Values estimated by a neural network for possibly hypothetical materials (not calculations).

We ran ML-r2SCAN shifted to the HSE06 gap on CuCdAlTe3 (I-42d) and found that its direct absorption coefficient at 589 nm is 2 per μm.
We ran ML-r2SCAN meta-GGA on Ag2Sn9GePd7 (P6/mmm) and found that its visible light transmission (VLT) through a 10 nm film is 21 %.